Task: estimate the ML-r²SCAN+rVV10 result for Hf₃₂.₃Si₁O₆₆.₇ glass (remark: a learned potential made the glass).
Answer: mean bond length 2.10 Å

Task: estimate the ML-DFT (r2SCAN) result for CrNi7Ir8Pd8Ru7Pt [Cmmm].
Answer: mean sound speed 3.3 km/s

Task: estimate the ML-r²SCAN+rVV10 result for W₂PdTaY₂ [P1].
Answer: density 11 g/cm³

Task: estimate the ML-DFT (r2SCAN) result for orthorhombic KClO₄.
Answer: vibrational free energy (298 K) 41 meV/atom

Q: What does ML-DFT (r2SCAN) give for ZnAu₂Zr [P6₃/mmc]?
A: The interband ε2 (1 eV) is 23.

Q: What does ML-DFT (r2SCAN) give for LiRbSO₄ [P31c]?
A: The r2SCAN gap without the coupling is 6.0 eV.

Q: What does ML-DFT (r2SCAN) give for IrCdY₂O₆ [P2₁/c]?
A: The vibrational free energy (1000 K) is -252 meV/atom.

Task: estimate the ML-DFT (r2SCAN) result for Nb2NiP3 [C2/m] (remark: probably metallic, and in good metals electrons carry most of the heat).
Answer: minimum lattice thermal conductivity 1.3 W/(m K)